Crystal  Space group  Case  Theory  Remark  Result
HfTi3O8  P-1  interstitial H, in the growth that favours it most  ML-r2SCAN with HSE06 band edges  further charges may be stable  formation energy with the Fermi level at midgap 0.01 eV
H₄La₃SScSe₃  P6̄m2  vacant hydrogen site, in the growth environment that most promotes this defect  ML-r2SCAN+rVV10 with HSE06 band edges  further charges may be stable  formation energy with the Fermi level at midgap -0.04 eV
La₂O₉W₂  P1̄  niobium atom occupying a tungsten lattice site, in the growth environment that most promotes this defect  ML-r2SCAN with HSE06 band edges  further charges may be stable  formation energy with the Fermi level at midgap 0.78 eV
Si2P2Se6  P21/c  As on Se's site, in the growth that favours it most  ML-r2SCAN+rVV10 with HSE06 band edges  further charges may be stable  formation energy with the Fermi level at midgap 0.99 eV
Zn2SnSiAs4  I-4  Na on Zn's site, in the growth that favours it most  ML-r2SCAN with HSE06 band edges  further charges may be stable  formation energy with the Fermi level at midgap 0.99 eV
AgCCuO₃  P2₁/c  copper-on-silver antisite, in the growth environment that most promotes this defect  ML-r2SCAN with HSE06 band edges  further charges may be stable  formation energy with the Fermi level at midgap 0.29 eV
ordered Cd₀.₅Mg₀.₅Se  I4̄2d  fluorine atom occupying a selenium lattice site  an ML model of the study of a defect (r2SCAN, against HSE06's band edges, with one trapped carrier's self-interaction removed)  further charges may be stable  defect formation enthalpy at mid-gap E_F under the growth conditions most favourable to the defect 1.19 eV
indium oxide (In₂O₃)  Ia3̄  calcium atom occupying an indium lattice site, in the growth environment that most promotes this defect  ML-r2SCAN with HSE06 band edges  further charges may be stable  formation energy with the Fermi level at midgap 1.68 eV